A machine-learned model estimated all of the following values to approximate the stated functional; they are not calculations or measurements. Some random noise has been added.

System: a pair made of tantalum at an interstitial site and strontium substituting for molybdenum in 2H-MoS2 (No. 194); functional: ML-HSE06 hybrid DFT; binding energy (positive if they attract) (between neutral defects): 2.63 eV.
For substitutional antimony on the S site and cobalt substituting for W side by side in WS$_{2}$ monolayer (remark: all defects neutral), ML-HSE06 hybrid DFT gives the defect-defect binding energy as 1.4 eV.
In this work, the association energy (neutral pair from neutral constituents, isolated defects minus complex) for a Na–P defect pair (Na_i–P_N) in AlN at the ML-HSE06 hybrid DFT level is 1.1 eV.
The binding energy (positive if they attract) (between neutral defects) that ML-HSE06 hybrid DFT assigns to Ag on Y's site next to P on O's site in cubic Y2O3 (Ia-3) is about 2.9 eV.
